Crystal & Symmetry & Functional & Result \\
\hline
monoclinic Ge$_2$TiO$_6$ & No. 15 & ML-r²SCAN+U and HSE06 & ε$_∞$ 3.5 \\
trigonal Rb$_2$GeF$_6$ & - & ML-DFT (r2SCAN) & ε$_∞$ 2.1 \\
tetragonal Sc$_2$VO$_4$(AsO$_4$) & No. 119 & ML-DFT (r2SCAN) & ε$_∞$ 4.2 \\
orthorhombic NaLi$_3$Hg$_2$O$_4$ & No. 21 & ML-hybrid DFT (HSE06) & ε$_∞$ 3.5 \\
Ag2ZnCeS2Se2 & Fmm2 & ML-DFT (r2SCAN) & ε$_∞$ 11 \\
orthorhombic BaHAsO$_4$·H$_2$O & No. 61 & ML-DFT (r2SCAN) & ε$_∞$ 2.7 \\
orthorhombic KSm$_2$InS$_4$ & No. 63 & ML-DFT (r2SCAN) & r2SCAN electronic dielectric constant 6.0 \\
orthorhombic K$_2$NaScO$_3$ & No. 67 & ML-hybrid DFT (HSE06) & ε$_∞$ 2.8 \\
monoclinic Cs$_2$Cu$_2$O$_3$ & No. 12 & ML-DFT (r2SCAN) & ε$_∞$ 4.0 \\
Sc3BSe6 & Immm & ML-DFT (r2SCAN) & r2SCAN electronic dielectric constant 9 \\
monoclinic Be$_2$GaSnSiN$_5$ & No. 4 & ML-DFT (r2SCAN) & r2SCAN electronic dielectric constant 5.1 \\
monoclinic KMnW$_2$O$_8$ & No. 15 & ML-DFT (r2SCAN) & r2SCAN electronic dielectric constant 4.6 \\
Y2RhCaO6 & P21/c & ML-hybrid DFT (HSE06) & ε$_∞$ 4.8 \\
triclinic YTaHg$_3$N$_8$O$_{19}$ & No. 2 & ML-hybrid DFT (HSE06) & ε$_∞$ 3.1 \\
tetragonal AgCd$_2$GaSe$_4$ & No. 121 & ML-hybrid DFT (HSE06) & ε$_∞$ 6.5 \\
orthorhombic YP$_5$O$_{14}$ & - & ML-DFT (r2SCAN) & ε$_∞$ 2.5 \\
orthorhombic CuCo(OH)$_3$Cl & No. 25 & ML-r²SCAN+rVV10 and HSE06 & ε$_∞$ 3.2 \\
monoclinic C$_{10}$H$_{10}$O$_2$S$_2$ & No. 15 & ML-DFT (r2SCAN) & ε$_∞$ 3.1 \\
AmNb5O9 & P1 & ML-hybrid DFT (HSE06) & ε$_∞$ 9 \\
Ca4SnSe2Te3 & P4/nmm & ML-DFT (r2SCAN) & r2SCAN electronic dielectric constant 12 \\
triclinic Mo$_2$Br$_5$(SeBr$_4$) & No. 2 & ML-DFT (r2SCAN) & r2SCAN electronic dielectric constant 6.0 \\
monoclinic Sr$_4$MgVF$_{12}$ & No. 14 & ML-hybrid DFT (HSE06) & ε$_∞$ 2.2 \\
trigonal Lu$_2$MgCu$_2$Se$_5$ & No. 156 & ML-HSEsol & ε$_∞$ 6.7 \\
SrMnWO6 & P-1 & ML-DFT (r2SCAN) & ε$_∞$ 4.7 \\
triclinic MgGe$_2$Te$_4$As$_2$S$_3$ & No. 2 & ML-r²SCAN and r²SCAN+rVV10 & ε$_∞$ 10 \\
orthorhombic CaAl$_4$O$_7$ & No. 31 & ML-hybrid DFT (HSE06) & ε$_∞$ 2.5 \\
triclinic K$_5$Li$_2$AlH$_{20}$N$_{10}$ & No. 1 & ML-hybrid DFT (HSE06) & ε$_∞$ 2.4 \\
cubic LiSbO$_3$ & No. 227 & ML-DFT (r2SCAN) & r2SCAN electronic dielectric constant 3.4 \\
triclinic Sr$_2$MgAlN$_3$ & No. 1 & ML-DFT (r2SCAN) & r2SCAN electronic dielectric constant 5.3 \\
Lu3Nb4Tl3Se18S6 & R-3m & ML-DFT (r2SCAN) & r2SCAN electronic dielectric constant 8 \\
tetragonal LaDyS$_2$H$_2$ & No. 99 & ML-DFT (r2SCAN) & ε$_∞$ 6.9 \\
orthorhombic SrBiO$_2$Cl & No. 63 & ML-DFT (r2SCAN) & r2SCAN electronic dielectric constant 3.8 \\